Estimates for ideal, clean interfaces

When the RuO2 (100) [P4_2/mnm]/Cr3C (011) [Pnma] interface is calculated with ML-estimated r2SCAN+rVV10, the work of separation is 4.93 J/m².